Surrogate-model predictions

Calculations on F_i, q = +1 in Al2O3 (θ-phase) with ML-predicted HSE06 yield a migration barrier of 1.86 eV.
Calculations on N at a site normally held by C adjacent to Al substituting for Si in 4H-SiC with surrogate HSE06 yield a complex binding energy, Al_Si(-1) + N_C(+1) → Al_Si–N_C(0) of 0.96 eV.
Calculations on a defect pair of vanadium in an interstitial position and a Cd-for-B substitution in cubic boron monoarsenide with ML-predicted HSE06 (remark: shallow levels aren't counted) yield a (+/0) level relative to the valence band maximum of 0.15 eV.
Calculations on Cu on Ge's site next to Sn on Ge's site in germanium with ML-HSE06 (remark: shallow levels aren't counted) yield a -1/-3 transition level relative to the CBM (downward) of 0.06 eV.
Calculations on Ni(i)(+2) in C in Fd-3m (diamond-cubic) with ML-HSE06 yield a diffusion barrier of 2.42 eV.
With surrogate HSE06, we obtain for a complex of an In_Ga substitution and scandium at a gallium site in zinc-blende GaP in F-43m a binding energy (Fermi level at the valence band's top) of 0.01 eV.
With ML-estimated HSE06, we obtain for In on the Ga site next to a Na atom occupying a Ga site in wurtzite GaN (remark: shallow levels aren't counted) an energy of the 0/-1 transition above the valence band top of 0.62 eV.
With ML-estimated HSE06, we obtain for a complex of substitutional Fe on the Ti sublattice and Fe in place of one Ti atom in antiferrodistortive SrTiO3 a binding energy (attraction positive) for Fe_Ti(-2) + Fe_Ti(-1) → Fe_Ti–Fe_Ti(-3) of -0.11 eV.
Calculations on Y on the Hf site beside Ca in place of one Hf atom in HfZrO4 in Pc (an ordered alloy) with ML-predicted HSE06 (remark: shallow levels aren't counted) yield a E_C − ε(+1/0) of 4.95 eV.
With ML-estimated HSE06, we obtain for a nearest-neighbor pair of a chromium atom at an interstitial site and boron replacing a zirconium atom in monoclinic ZrO2 in P21/c a complex binding energy with E_F at the host's own trapped hole's level of 1.02 eV.
With estimated HSE06, we obtain for substitutional La on the W site and the O_i defect side by side in 2H-WSe2 in P63/mmc a complex binding energy for total charge 0 of 0.75 eV.
With surrogate HSE06, we obtain for Pd migration by the vacancy mechanism in Si in Fd-3m (diamond-cubic, on Si's site, paired with a vacancy of Si, charge 0) a migration barrier of 1.17 eV.
With ML-estimated HSE06, we obtain for the 1NN complex of Sn occupying one Ge site with one Na atom in place of a host Ge atom in quartz-type GeO2 (remark: shallow levels aren't counted) a transition level below conduction band (-1/-2) of 2.39 eV.
Calculations on the nearest-neighbour configuration of the Li_i defect and one H atom in an interstitial position in monoclinic HfO2 in P21/c with surrogate HSE06 (remark: shallow levels aren't counted) yield a position of the 0/-2 level above the VBM of 5.69 eV.
Calculations on Se substituting for O adjacent to the P_O substitutional defect in bixbyite In2O3 in Ia-3 with ML-HSE06 (remark: shallow levels aren't counted) yield a transition level below conduction band (+3/+1) of 0.95 eV.
Calculations on the nearest-neighbour configuration of H at an interstitial site and Hf substituting for In in zinc-blende InP with ML-HSE06 yield a neutral-state association energy of 0.83 eV.
Calculations on vacancy-mediated vanadium diffusion on the C sublattice in tantalum carbide in Fm-3m (rock-salt) with ML-predicted r2SCAN yield a migration barrier of 5.42 eV.
Calculations on the nearest-neighbour configuration of Ga on the B sublattice and one B atom in place of a host N atom in hexagonal BN with ML-predicted HSE06 yield a binding energy (attraction positive) for B_N(+1) + Ga_B(0) + h⁺ → B_N–Ga_B(+2) of 2.61 eV.
With estimated HSE06, we obtain for a nearest-neighbor pair of interstitial F and a Ca atom occupying a Ga site in β-Ga2O3 an energy released by the reaction Ca_Ga(-1) + F_i(0) → Ca_Ga–F_i(-1) of 0.67 eV.
Calculations on Mo at a Zn site next to a missing O atom in wurtzite ZnO in P63mc with ML-predicted HSE06 yield a complex binding energy for total charge 0 of 0.66 eV.
Calculations on substitutional In on the Cd sublattice next to a Co atom at an interstitial site in zinc-blende CdTe in F-43m with surrogate HSE06 yield a binding energy (positive if they attract) (between neutral defects) of -0.23 eV.
With estimated r2SCAN, we obtain for S atom at an interstitial site in the 0 charge state in rhombohedral YOF an activation energy for migration of 1.09 eV.
With ML-predicted HSE06, we obtain for the Ga_Mo-Ti_Mo pair in bulk 2H-MoS2 a defect-pair binding energy for Ga_Mo(0) + Ti_Mo(0) → Ga_Mo–Ti_Mo(0) of 0.27 eV.
With ML-predicted HSE06, we obtain for a Na interstitial beside substitutional S on the Sb sublattice in zinc-blende GaSb (remark: shallow levels aren't counted) a +2/0 transition level relative to the CBM (downward) of 0.36 eV.
With estimated HSE06, we obtain for the 1NN complex of As on the Y sublattice with Ti at a site normally held by Y in cubic Y2O3 in Ia-3 (remark: shallow levels aren't counted) a thermodynamic +3/+1 level above the valence band of 2.53 eV.
With ML-predicted HSE06, we obtain for substitutional S on the O site directly beside the C interstitial in rutile TiO2 (remark: shallow levels aren't counted) a location of ε(+1/0) above the valence band edge of 2.6 eV.
Calculations on vacancy-mediated In_Ti (V_Ti partner) in TiC (rock-salt) with ML-estimated r2SCAN yield a kinetic barrier to long-range diffusion of 5.15 eV.
With ML-HSE06, we obtain for Na on the Al site next to a Li_i interstitial in wurtzite AlN in P63mc (remark: shallow levels aren't counted) a ε(0/-1) above the valence band maximum of 1.21 eV.